Approximate values from a learned model (not simulated directly).

amorphous Si67La26Sr7 oxide / ML-r²SCAN+rVV10 (remark: a learned potential made the glass) / ρ: 3.71 g/cm^3